Task: estimate the ML-r2SCAN result for Ra3ScIrO6 [#167].
Answer: bulk elastic modulus 109 GPa

Q: What does ML-HSE06 on a learned potential's paths give for Mg_i diffusion in MgCdTe2 [#160] (ion charge: 2, path: the easiest)?
A: The Em is 0.69 eV.

Q: What does ML-r2SCAN give for crystalline Ag3Ti on amorphous ZrO2 (remark: a learned potential made the glass)?
A: The work per unit area to separate the interface without relaxation is 2.33 J m-2.

Q: What does ML-r²SCAN+rVV10 give for C7Na10OSe4Ge [#19]?
A: The CBM effective mass is 1.18 m0.

Q: What does ML-r²SCAN with HSE06 band edges give for interstitial H in La2O2Se [P-3m1] (in the growth that favours it most) (remark: further charges may be stable)?
A: The formation energy with the Fermi level at midgap is 1.17 eV.

Task: estimate the ML-r²SCAN+rVV10 result for ZnSe(110) on top of In(110) (remark: this method failed a lab check).
Answer: work of separation W_sep 0.60 J m-2

Task: estimate the ML-HSE06 result for Ba3LaP3 [#14].
Answer: estimated bandgap energy 1.72 eV

Task: estimate the ML-r2SCAN result for the (130) surface of Sr3Pd2Si3 [Cmcm].
Answer: surface energy 0.72 J m-2

Task: estimate the ML model of a dielectric-dependent hybrid + spin-orbit coupling result for the junction between BiAl0.75Sc0.25O3 and LaAlO3 grown on Ba0.5Pb0.5TiO3(001) (remark: this method failed a lab check).
Answer: ΔEc (LaAlO3 relative to BiAl0.75Sc0.25O3) 1.53 eV

Q: What does an ML model of a dielectric-dependent hybrid + spin-orbit coupling give for the junction between β-Al0.5In0.5GaO3 and β-Al0.75In0.25GaO3 grown on β-Ga2O3(−201) (remark: this method failed a lab check)?
A: The ΔEv (β-Al0.5In0.5GaO3 relative to β-Al0.75In0.25GaO3) is 0.36 eV.

Q: What does ML-r2SCAN give for a stack with Zr oxide between amorphous SiO2 and amorphous HfO2 at a coverage of 10.9×10¹⁴ cations/cm² (remark: a learned potential made the glass; this method failed a lab check; the HfO2 is largely crystalline)?
A: The shift in threshold voltage is -0.091 V.

Q: What does ML-RPBE give for a (112)-oriented surface of SmPt2Ge2 [#129]?
A: The CO adsorption energy using the revised PBE functional of Hammer, Hansen and Nørskov is -0.80 eV.

Task: estimate the ML-r2SCAN result for Be-doped Cu at 850 K.
Answer: ΔG_seg (bulk → GB) -0.40 eV

Task: estimate the ML-r2SCAN result for a (11-26)-oriented surface of Y5Ni2Rh3 [#166].
Answer: work function Φ 3.06 eV

Task: estimate the ML-r2SCAN result for Ac2OsB6 [#55].
Answer: modulus of rigidity (G) 131 GPa

Task: estimate the ML-r2SCAN result for Th3Ga2GeAs6 [#220].
Answer: modulus of rigidity (G) 47.0 GPa